ML estimates for materials that may not exist (not first-principles results).

compound	space group	theory	Im ε_inter at ħω = 1 eV
Ba2RhInN	P4/mmm	ML-r2SCAN+rVV10	26
orthorhombic Ti₂Zn₃Si	Pmm2, orthorhombic	ML-r²SCAN	32
tetragonal BaIn₆Ga₂	P4/mmm, tetragonal	ML-r²SCAN	64
cubic Co₁₇Al₁₅	Fm-3m, cubic	ML-r²SCAN	29